YGe(001) [Cmcm]/As₂Te₃(001) [C2/m] interface; ML-r2SCAN+rVV10; potential step due to the interface dipole: -1.17 eV
Ag₅AsO₄F₂ (Amm2, no. 38); ML-r2SCAN shifted to the HSE06 gap; estimated offset of the absorption onset above the band gap: 1.015 eV
Fr₂SiAgClF₁₂ (Immm, no. 71); ML-r2SCAN meta-GGA; cohesive energy of the solid: 3.51 eV per atom
Cu₂SrBaO₅ (P4/mmm, no. 123); ML-r2SCAN meta-GGA; Curie-Weiss temperature θCW: -117 K